P63/mmc Zr(10-10) on Fm-3m CaS(100) was studied in ML-r2SCAN+rVV10 (remark: this method failed a lab check), where its work of separation equals 1.26 J/m². Cu2Au4GaSb (space group R-3m) was studied in ML-r²SCAN, where its bulk modulus equals 114 GPa. Within ML-r²SCAN, amorphous 51.9ZnO-20.7Ga₂O₃-14.8In₂O₃-12.6P₂O₅ (mol%) (remark: a learned potential made the glass) is found to have a static dielectric constant of 11.2. Within ML-r²SCAN, TiMoAl₂Si₂ (space group No. 123) is found to have a bulk modulus of 149 GPa.